About these data: all values are estimated by a machine-learned model of the named method and are neither calculated nor measured. Some random noise has been added.

The surrogate r2SCAN interfacial work of separation (both surfaces relaxed, impurity retained by the one that binds it more strongly) for an interface holding 0.78 ML of Ti between RuAl(110) and rhenium diboride-type ReB2(10-10) (remark: not checked against measurements) is 4.8 J/m².
The surrogate r2SCAN prediction for the solute segregation energy (energy with the dopant at its preferred interface site less that with it in the semiconductor) of the YC2/Ge(111) heterointerface hosting substitutional P (remark: an idealized interface) is -1.40 eV.
The interfacial segregation energy (energy at the preferred interface site, taking the semiconductor interior as zero) obtained with surrogate r2SCAN for the Al-on-Si substitution in the interfacial region of Pt7Cu/Si(110) (remark: an idealized interface) is -1.4 eV.
Surrogate r2SCAN | C occupying one Si site sitting between the Y3Ge5 film and the Si(111) surface (remark: an idealized interface) | interface segregation energy (lowest-energy interface site minus semiconductor bulk site) | about 0.63 eV
The surrogate r2SCAN result for the energy of segregation (dopant at the optimal interface site minus dopant in the semiconductor) of W at an interstitial site at the NiGa/SiGe(110) interface (remark: an idealized interface) is about -2.84 eV.
Here the overall cluster binding energy (all species neutral, positive when more stable than the fully separated parts) for the C2ZnV cluster in germanium is given by surrogate HSE06 as 1.37 eV.
For a complex of a single Zr atom replacing Ge and the Au_i defect at nearest-neighbour separation in SiGe, ordered as zinc blende (the real alloy is random), surrogate HSE06 gives the neutral-pair binding energy as 3.0 eV.
In surrogate r2SCAN, the energy of segregation (dopant at the optimal interface site minus dopant in the semiconductor) associated with a single Cu interstitial at the buried interface of HfGe (FeB type)-covered Si(110) (remark: an idealized interface) is -1.4 eV.
The surrogate r2SCAN functional places the segregation energy (minimum dopant energy over interface sites minus its energy within the semiconductor) for an interface between Hf2Si and Ge(001) containing a single Ti interstitial (remark: an idealized interface) at about -2.7 eV.
For a single Be atom replacing Si at the boundary between SiGe(001) and a film of LaSi (FeB type) (remark: an idealized interface), surrogate r2SCAN gives the segregation energy (dopant energy at the best interface site minus that inside the semiconductor) as -0.9 eV.
The entry for Ta at an interstitial site next to the Ca_B substitutional defect in bulk hexagonal BN (remark: all defects neutral) records the surrogate HSE06 defect-pair binding energy as 5.71 eV.
If surrogate r2SCAN is used for an extra Nb atom between lattice sites at the interface between Be and Si(110) (remark: an idealized interface), the resulting segregation energy (minimum dopant energy over interface sites minus its energy within the semiconductor) is -2.52 eV.
In this work, the relaxed adhesion energy (work per area to split the interface, minimized over which surface keeps the impurity) for RuAl(110) on WB(112) (α-MoB structure) with N at a dose of 5.2e14 cm^-2 where the two meet (remark: not checked against measurements) at the surrogate r2SCAN level is 3.1 J/m2.
